# A fitted model's guesses (not simulated directly)

formula  symmetry  theory  remark  result
Ga3AlSe4  P63mc  ML-r²SCAN  -  formation energy -0.75 eV per atom
Na6NiBr8  Fm-3m  ML-HSE  -  estimated bandgap 3.92 eV
PbZr0.25Sn0.75O3/YInO3 heterojunction, pseudomorphic on BiYO3(001)  -  an ML model of a dielectric-dependent hybrid+SOC  this method failed a lab check  electron barrier from PbZr0.25Sn0.75O3 into YInO3 0.70 eV
CaFe2O4-type BaLa2O4  -  ML-r²SCAN  -  isotopically pure average lattice thermal conductivity at 300 K (r2SCAN, BTE) 2.05 W/(m·K)
Mg7Hf4N12  P-1  ML-r²SCAN  -  K_0 153 GPa
CoSn(10-10)/Hf(10-10) stack  -  ML-r²SCAN+rVV10  this method failed a lab check  work of separation 3.99 J/m^2
Ni2GeP  Pbca  ML-r²SCAN  -  K_0 157 GPa
Tm3MgRu4 (01-15)  R-3m  ML-r²SCAN  -  work function Φ 3.48 eV